Calculated results with some random noise added

We ran approximate HSE06 on a vacancy on the O sublattice in the first coordination shell of the F_O substitutional defect in rutile GeO2 (remark: at or just beyond a band edge in HSE06) and found that its energy of the 0/-1 transition above the valence band top is 4.13 eV.

We ran approximate HSE06 on an oxygen atom occupying a carbon site in 3C-SiC and found that its transition level for +2/+1 relative to the VBM is 1.5 eV.